{"compound": "trigonal La3ReSb10O33", "space_group": "P-3m1", "method": "ML-HSE06 hybrid DFT", "predicted min. direct gap (incl. SOC) [eV]": 3.71}
{"compound": "Ba3Hg2Si2", "space_group": "C2/m", "method": "ML-r2SCAN meta-GGA", "reflectance dip wavelength [nm]": 506}
{"compound": "hexagonal Hf-Ni-In-Zn compound Hf3Ni2InZn3", "space_group": "P-62m", "method": "ML-r2SCAN meta-GGA", "rms band velocity at the Fermi level [×10⁵ m/s]": 3.76}
{"compound": "Ca4GeO5", "space_group": "I4", "method": "ML-HSE06 hybrid DFT", "double refraction": 0.035}
{"compound": "triclinic rubidium scandium molybdenum oxide (RbScMo2O8)", "space_group": "P-1", "method": "ML-r2SCAN meta-GGA", "electronic band gap at the r2SCAN level without SOC [eV]": 4.03}
{"compound": "FeAsO3", "space_group": "C2/m", "method": "ML-r2SCAN meta-GGA", "E_coh [eV per atom]": 4.56}
{"compound": "orthorhombic Ca(YO)2(PO4)2", "space_group": "Fdd2", "system": "at 300 K", "method": "ML-r2SCAN+U", "median phonon group velocity (heat-carrying modes) [km/s]": 3.12}
{"compound": "triclinic Fe19Ge12O48", "space_group": "P-1", "method": "ML-r2SCAN meta-GGA", "net magnetic moment μ [μB per atom]": 0.011}
{"compound": "AgTaO(SO3)2", "space_group": "Cmcm", "method": "ML-r2SCAN+rVV10", "n-type DOS effective mass [m0]": 3.4}
{"compound": "monoclinic calcium neodymium indium telluride (Ca2NdInTe4)", "space_group": "P2/m", "system": "at 300 K", "method": "ML-r2SCAN+rVV10", "frequency at which the normalised accumulated lattice thermal conductivity reaches 90% [cm-1]": 89}
{"compound": "orthorhombic C6H4Br2CoP2", "space_group": "Pnma", "method": "ML-r2SCAN+rVV10", "width of the magnon spectrum [meV]": 14.1}
{"compound": "rhombohedral CsGa3Te8Cl12", "space_group": "R32", "method": "ML-HSE06 hybrid DFT", "bandgap calculated with spin–orbit coupling (SOC) [eV]": 2.00}
{"compound": "triclinic Rb2Zr7NbNi2O20", "space_group": "P-1", "method": "ML-r2SCAN meta-GGA", "μ_0M_s [T]": 0.036}
{"compound": "monoclinic Ga17Ge3Se3S20", "space_group": "C2/m", "method": "ML-r2SCAN meta-GGA", "predicted dE_g^dir/d ln V [eV]": 0.24}
{"compound": "trigonal Al-Sn-Mo-Rh compound Al4Sn9Mo3Rh", "space_group": "P-3m1", "method": "ML-r2SCAN meta-GGA", "net magnetic moment μ [μB per atom]": 0.000}
{"compound": "orthorhombic Y-Zn compound Y3Zn11", "space_group": "Immm", "method": "ML-r2SCAN meta-GGA", "T_vis of a 10 nm film [%]": 26.6}
{"compound": "orthorhombic indium gallium silicide (InGa3Si6)", "space_group": "Amm2", "method": "ML-r2SCAN meta-GGA", "bulk resistivity × electron mean free path [×10⁻¹⁶ Ω m²]": 41.0}
{"compound": "AlSi3N5", "space_group": "P212121", "method": "ML-r2SCAN meta-GGA", "largest shear piezoelectric strain coefficient [pC/N]": 1.58}
{"compound": "Nb2GeSe2O12", "space_group": "P-4m2", "method": "ML-r2SCAN meta-GGA", "pressure derivative of the band gap [meV/GPa]": 8}
{"compound": "Sr4In3Al", "space_group": "Pmm2", "method": "ML-r2SCAN meta-GGA", "reflectance (λ = 633 nm) [%]": 54.3}
{"compound": "Rb4OCl2", "space_group": "I4/mmm", "method": "ML-r2SCAN and r2SCAN+rVV10", "maximum polar LO phonon wavenumber [cm-1]": 324}
{"compound": "K2U6Ni4PoO24", "space_group": "P-3", "method": "ML-r2SCAN+U shifted to the HSE06 gap", "ideal solar cell efficiency for a 0.5 μm thick absorber with direct absorption only [%]": 5.0}
{"compound": "orthorhombic Cs2SiAs2", "space_group": "Ibam", "method": "ML-r2SCAN+rVV10", "largest gap in the vibrational density of states (VDOS) [cm-1]": 89}
{"compound": "tetragonal nickel platinum silicide (Ni2PtSi)", "space_group": "P4/mbm", "method": "ML-r2SCAN meta-GGA", "lightness in the CIE L*a*b* color space": 83.1}